# Properties predicted by machine learning for known or invented materials

We ran ML-r2SCAN meta-GGA on ordered Ba0.5Ca0.5Te2 (space group Pmma) and found that its bulk modulus is 31.6 GPa.
When Pmc21 AlGaN2(010) [wurtzite (10-10)] on P63/m Sr3GaN3(0001) is calculated with ML-r²SCAN+rVV10 with HSE06 band edges, the valence offset (film less substrate) is -0.42 eV.
When Sn3AlSr (space group I4mm) is calculated with ML-r2SCAN meta-GGA, the plasma frequency is 5.99 eV.
When a film of ScAl3(100) (Pm-3m) on RbF(100) (Fm-3m), coincidence cell 2 is calculated with ML-r²SCAN+rVV10 with HSE06 band edges (remark: this method failed a lab check), the electron barrier is 0.80 eV.
When Cl on O's site in Ca2Al2Hf2O9 (space group Pbcn) is calculated with ML-r²SCAN with HSE06 band edges (remark: further charges may be stable), the transition level above valence band (+1/0) is 5.57 eV.
We ran ML-HSE06 with spin–orbit coupling on the HgxMg1−xTe (x = 0.3125)/HgxCd1−xTe (x = 0.5) heterojunction, strained to CdTe (001) (remark: this method failed a lab check) and found that its hole barrier from the first layer into the second is -0.48 eV.
When PdBi16V7O40 (space group P-1) is calculated with ML-r²SCAN+U, the bulk modulus is 61 GPa.
We ran ML-r²SCAN+rVV10 on a-P0.68Ti0.32O2.34 (remark: a learned potential made the glass) and found that its density is 2.93 g/cm³.